Compound  Space group  Theory  Remark  Result
orthorhombic Ga1 In1 Mo1 O4  Imma  ML-r²SCAN+U  without LO-TO splitting  highest Γ-point phonon frequency 671 cm⁻¹
(011)-oriented orthorhombic Bi2 Mg6 Rh1 surface  Immm  ML-r2SCAN  -  r²SCAN ΔE_ads(O) -1.64 eV
amorphous In84Si8N8 oxide  -  ML-r²SCAN+rVV10  a learned potential made the glass  E-modulus 104 GPa
Im-3m Ta(110) on P63mc ZnO(10-10)  -  ML-r²SCAN+rVV10  this method failed a lab check  ideal work of separation 2.86 J/m^2